Estimates, from a fitted model

Columns: ML-estimated electrical resistivity [microhm-centimetres]; ML-estimated heat conductivity [W/(m K)]; ML-estimated formation enthalpy [eV per atom]
Y7MgCo4Ge12: 131, 3.72, -0.72
Hf₀.₃₉V₀.₆₁: 90, 12.1, -0.06
Ca4Al3: 43.6, 7.8, -0.30
YGaSi: 40.6, 21.9, -0.68
EuFe₂Ge₂: 204, 6.8, -0.43
Sm₂DyBr₂ [No. 127]: 127, 3.97, -1.37
CeSn₂Au₂: 51, 15.7, -0.59
Eu₂Si₃Co: 225, 3.24, -0.68
YbVAs2Ru2Au2: 181, 2.44, -0.47
GdPd₃C: 133, 7.6, -0.52
CeAl₄CoGe₂: 49.7, 15.5, -0.53
SbTe: 97, 1.05, -0.12
Rh3Ge: 82, 12.2, -0.36
Ni₀.₀₃₀₆Mn₀.₉₈₈₂Al₁.₉₅₆₆Ge₀.₀₂₄₉: 82, 13.7, -0.25
Yb₄Ga₁₆Co₃: 26.3, 29.9, -0.46